{"formula": "Ca2 Fe1 Nb1 O6", "sg": "Fm3̄m", "xc": "ML-r2SCAN+U and HSE06", "electronic permittivity": 4.71}
{"formula": "CaLaRu4Ga4", "sg": "P4/mmm", "xc": "ML-DFT (r2SCAN)", "shear modulus [GPa]": 43.2}
{"formula": "Er1 O18 Si2 Ti4 Y3", "sg": "P2₁", "case": "(001) surface, from the bulk band edges", "xc": "ML-hybrid DFT (HSE06)", "remark": "4f levels left out", "ionization potential [eV]": 8.15}
{"formula": "Na2 Se3 Sn2", "sg": "C2/c", "case": "300 K", "xc": "ML-r2SCAN+rVV10", "isotopically pure lattice thermal conductivity [W/(m K)]": 0.75}
{"formula": "La1 Mg1 N5 P2", "sg": "Cc", "xc": "ML-DFT (r2SCAN)", "bulk modulus [GPa]": 141}
{"formula": "CuGe2O5", "sg": "R3", "case": "neutral O vacancy, O-rich", "xc": "ML-DFT (r2SCAN)", "formation energy [eV]": 3.02}
{"formula": "In0.1875Ga0.8125As/In0.1875Al0.8125As0.4375P0.5625 on Si0.125Ge0.875(001)", "xc": "ML-HSE06 + SOC", "remark": "this method failed a lab check", "electron barrier from the first layer into the second [eV]": 0.19}
{"formula": "Ba1 Ga1 Mn2", "sg": "R3̄m", "xc": "ML-DFT (r2SCAN)", "resistivity at 300 K [μΩ cm]": 80}
{"formula": "SnSe₂(0001) grown on BaTe₃(101), fit 3", "xc": "ML-r2SCAN+rVV10", "remark": "this method failed a lab check", "work of separation [J/m²]": 0.29}
{"formula": "film of Sc on InAlAs₂(001)", "xc": "ML-DFT (r2SCAN)", "interface energy [J/m²]": -2.39}
{"formula": "Sc2SiO5", "sg": "Cmcm", "xc": "ML-r2SCANh", "static dielectric constant": 11.3}
{"formula": "Al1 K3 Te3", "sg": "P2₁/c", "xc": "ML-DFT (r2SCAN)", "shear modulus [GPa]": 6.2}
{"formula": "As1 O5 Sb1 Ti1", "sg": "P1̄", "xc": "ML-GW (G₀W₀@r2SCAN)", "predicted band gap [eV]": 4.15}
{"formula": "Sm₂O₂S(011̄1) grown on BaO₂H₂(101̄)", "xc": "ML-r2SCAN+rVV10", "remark": "this method failed a lab check", "work of separation [J/m²]": 0.80}
{"formula": "amorphous 46Al₂O₃-54HfO₂ (mol%)", "xc": "ML-DFT (r2SCAN)", "remark": "a learned potential made the glass", "static dielectric constant": 12.5}
{"formula": "Pm-3n V3Ge(110) on Ibam SiSe2(110)", "xc": "ML-r2SCAN+rVV10", "remark": "this method failed a lab check", "work of separation [J/m²]": 2.65}
{"formula": "ordered Ga₀.₂In₀.₈Sb", "sg": "I4̄", "case": "temperature: 300", "xc": "ML-r2SCAN+rVV10", "mean lattice thermal conductivity with one isotope of each element at 300 K by the Boltzmann equation in r2SCAN [W/(m K)]": 11.8}
{"formula": "F6 Ni1 Pt1", "sg": "R3̄", "case": "(0001) surface, from the bulk band edges", "xc": "ML-r2SCAN+U", "ionization potential [eV]": 10.07}
{"formula": "RuRh5", "sg": "P2/m", "case": "(001) surface", "xc": "ML-RPBE", "adsorption energy of H by RPBE [eV]": -0.39}
{"formula": "film of RhGa on 4H-SiC(0001)", "xc": "ML-r2SCAN with HSE06 band edges", "remark": "this method failed a lab check", "electron barrier [eV]": 1.54}
{"formula": "B8 Hf3 Ir1 Ni3 O24 Tm1", "sg": "C2/c", "xc": "ML-r2SCAN+U, with HSE06's ε∞", "static dielectric constant": 10.9}
{"formula": "bilayer Pb2Bi2S5", "xc": "ML-r2SCAN+rVV10", "remark": "this method failed a lab check", "work of separation [J/m²]": 0.286}
{"formula": "Ge1 Sb1 Zr4", "sg": "P4/mcc", "xc": "ML-DFT (r2SCAN)", "plasma frequency [eV]": 3.25}
{"formula": "C1 Si2 W2 Y1", "sg": "P4/mmm", "xc": "ML-DFT (r2SCAN)", "resistivity at 300 K [μΩ cm]": 45.1}